Rough figures, taken from calculations and perturbed at random.

For Pt migration by the vacancy mechanism in Au (Fm-3m, fcc, on Au's site, paired with a vacancy of Au), approximate r2SCAN gives the migration barrier (in all three dimensions) as 0.74 eV.
The short answer is that the approximate HSE06 metastable transition level below conduction band (+1/0) for V_Cd–I_Te in zinc-blende cadmium(II) telluride is 1.56 eV.
Approximate HSE06 puts the transition level below conduction band (-1/-2) for Ti_Al–Ge_Al in alpha-aluminum(III) oxide at about 1.3 eV.
For WSe2 on PbBi2Te4 (remark: this method failed a lab check: barrier for holes), the approximate r2SCAN+rVV10 with HSE06 band edges hole barrier from the lower sheet into the upper is about -1.0 eV.
Our approximate HSE06 estimate of the transition level below conduction band (-1/-2) for Be on In's site next to C on P's site in zinc-blende InP (F-43m) is 0.9 eV.
The approximate PBE0 result for the transition level above valence band (+1/0) of V_O–B_Si in orthorhombic disilicon dinitride oxide (Cmc2₁, #36) is about 3.11 eV.
